A fluorine substitutional on oxygen in Ca2Al2O5 (Fmmm, orthorhombic) (at the defect's most favorable μ limit) was studied in ML-r²SCAN with HSE06 band edges (remark: further charges may be stable), where its midgap formation energy equals -0.23 eV.
Within ML-DFT (r2SCAN), LaTa3O9 (P21/m, monoclinic) is found to have a conduction-band effective mass of 1.02 mₑ.